Properties predicted by machine learning for possibly hypothetical materials (not first-principles results)

Calculations on Sr3CaFe4P6 (Cmcm) with ML-DFT-r2SCAN yield a bulk modulus of 60 GPa.

Calculations on Ca2Rh3FeTi4 (P-4m2) with ML-DFT-r2SCAN yield an estimated band gap of 0.00 eV.

Calculations on a film of orthorhombic BaCO3(001) on hexagonal Al5C3N(0001) with ML-r2SCAN+rVV10 with HSE06 band edges yield a VBO (BaCO3 − Al5C3N) of -2.91 eV.

Calculations on β-(In0.125Ga0.875)2O3/β-Al1.25In0.25Ga0.5O3, coherently strained to (010)-oriented β-Al0.75Ga1.25O3 with an ML model of a dielectric-dependent hybrid with spin–orbit coupling (remark: this method failed a lab check) yield a VBO (β-In0.25Ga1.75O3 − β-Al1.25In0.25Ga0.5O3) of 0.13 eV.